# Properties predicted by machine learning for possibly hypothetical materials (not first-principles results)

SrHI(001) (P4/nmm) covered by cubic CdF2(111) / ML-r2SCAN+rVV10 with HSE06 band edges / conduction band offset ΔEc (positive if lower in the substrate) -1.7 eV
Sc3Ir2PtGa3 (space group P-62m) / ML-r²SCAN / spectral reflectance R(λ) at 650 nm 47 %
Zr2CrMo (space group Fm-3m) / ML-r²SCAN / elastic anisotropy index Aᵁ 0.5
Pd2CrCo (space group P4/mmm) / ML-r²SCAN / spectral reflectance R(λ) at 450 nm 58 %
CaSc2Ru (space group I4/mmm) / ML-r2SCAN+rVV10 / mean acoustic wave velocity 2.8 km/s
VIrS (space group P-62m) / ML-r²SCAN / N(EF) with SOC 0.34 per eV per atom
Mg2CoGa2 (space group P212121) / ML-r²SCAN / volume-normalized absorption cross section of a small nanosphere in water (700–1350 nm) 4.0 μm²/μm³
Sc8Ni2Ru (space group C2/m) / ML-r²SCAN / interband imaginary permittivity ε″ at 1.25 eV 24
Au2In8As7Te3 (space group C2) / ML-r²SCAN / D(EF) 0.18 per eV per atom
C4H5TiN2O3 (space group P21/c) / ML-r2SCAN + spin-orbit coupling / valence-band spin-splitting strength αv 0.000 eV Å
SrZrGe2O7 (space group C2) / ML-r2SCAN + spin-orbit coupling / k-linear conduction-band spin-splitting coefficient 0.070 eV Å
LaY3Al4 (space group P4/mmm) / ML-r²SCAN / interband imaginary permittivity ε″ at 3 eV 15